Machine-learning estimates, not calculations

We ran estimated HSE06 on the nearest-neighbour configuration of a single Sn atom replacing Ga and an extra H atom between lattice sites in zinc-blende GaP and found that its binding energy when E_F lies at the valence band's top is -0.41 eV.
We ran ML-estimated HSE06 on the As_Ti-Li_Sr complex in tetragonal SrTiO3 and found that its defect-pair binding energy for As_Ti(+1) + Li_Sr(-1) → As_Ti–Li_Sr(0) is 0.06 eV.
When Sc in place of one Zr atom beside a Be atom occupying a Zr site in baddeleyite (ZrO2) is calculated with estimated HSE06 (remark: shallow levels aren't counted), the ε(+1/0) − E_V is 0.72 eV.
When N on the O site beside As substituting for Si in zircon, ZrSiO4 is calculated with ML-estimated HSE06, the binding energy (attraction positive) for As_Si(+1) + N_O(+1) → As_Si–N_O(+2) is -0.05 eV.
We ran ML-estimated HSE06 on Te substituting for As paired with a Zr_Ga substitution in zinc-blende GaAs and found that its pair binding energy for a Fermi level at the valence band's top is -0.34 eV.
We ran ML-estimated HSE06 on a single Fe interstitial as a nearest neighbour of the Mn_i defect in diamond cubic Si (space group Fd-3m) (remark: shallow levels aren't counted) and found that its +2/+1 level, VBM-referenced is 0.34 eV.
We ran ML-predicted HSE06 on the nearest-neighbour configuration of the Si-on-Hf substitution and C at an interstitial site in monoclinic HfO2 (remark: shallow levels aren't counted) and found that its transition level below conduction band (+1/0) is 2.4 eV.
When Hf replacing an In atom paired with W substituting for In in bixbyite In2O3 is calculated with ML-HSE06, the binding energy, neutral complex from neutral partners is -0.53 eV.
When the O_Zr-Si_Hf complex in HfZrO4 (space group Pc) (an ordered alloy) is calculated with ML-predicted HSE06 (remark: shallow levels aren't counted), the transition level above valence band (+1/0) is 1.56 eV.
We ran ML-HSE06 on the nearest-neighbour pair of one Na atom in an interstitial position and substitutional Si on the O site in hexagonal GeO2 and found that its binding energy (positive if they attract) (Si_O(-1) + Na_i(+1) → Si_O–Na_i(0)) is 1.45 eV.
When vacancy-assisted Sb on Al sites (with V_Al) in charge state -1 in AlN (wurtzite) is calculated with ML-HSE06, the migration enthalpy is 3.01 eV.
We ran ML-estimated HSE06 on Sb on Sn's site next to interstitial Ni in tetragonal rutile SnO2 and found that its stabilization energy of the pair in Sb_Sn(+1) + Ni_i(0) → Sb_Sn–Ni_i(+1) is 0.14 eV.
When Sb on Ge's site next to interstitial Li in germanium is calculated with ML-predicted HSE06, the binding energy (positive if they attract) (between neutral defects) is -0.08 eV.
We ran surrogate HSE06 on the Fe_i defect as a nearest neighbour of a single C atom replacing N in β-Si3N4 and found that its pair binding energy at total charge 0 is 1.4 eV.
When Ta_Ag with a neighbouring V_Ag in Ag (space group Fm-3m) (fcc) is calculated with ML-r2SCAN, the long-range migration barrier is 0.64 eV.
When the Ti_Zn-Ni_i complex in zinc-blende ZnSe is calculated with ML-estimated HSE06 (remark: shallow levels aren't counted), the E(+1/0) − E_VBM is 1.54 eV.